Surrogate-model predictions for possibly hypothetical materials

LaNd3Bi4O12 (P-1) by ML-r²SCAN -> vibrational free energy (50 K) 47 meV/atom
cubic MnRb₂F₆ by ML-r²SCAN+U+rVV10 -> vibrational free energy (50 K) 48 meV/atom
trigonal PtZnAsO₆ (P3̄1c) by ML-r²SCAN -> vibrational free energy (50 K) 73 meV/atom
tetragonal BiCa₄PO (I4mm) by ML-r²SCAN -> vibrational free energy (50 K) 34 meV/atom
rhombohedral WMg₃O₆ (R3̄) by ML-r²SCAN -> vibrational free energy (50 K) 72 meV/atom
cubic Ga₇Ni₈Ge (P4₁32) by ML-r²SCAN -> vibrational free energy (50 K) 32 meV/atom
monoclinic BaBeSi₂O₆ (C2/c) by ML-r²SCAN -> vibrational free energy (50 K) 93 meV/atom
monoclinic Cr₂GaRbO₈ (C2/m) by ML-r²SCAN+U -> vibrational free energy (50 K) 74 meV/atom
orthorhombic VK₂As₂ (Ibam) by ML-r²SCAN+rVV10 -> vibrational free energy (50 K) 26 meV/atom
rhombohedral DyNaSe₂ (R3̄m) by ML-r²SCAN+rVV10 -> vibrational free energy (50 K) 24 meV/atom
monoclinic SnGe₂O₆ (C2/c) by ML-r²SCAN -> vibrational free energy (50 K) 76 meV/atom
MnCuZnP2 (Pnma) by ML-r²SCAN -> vibrational free energy (50 K) 36 meV/atom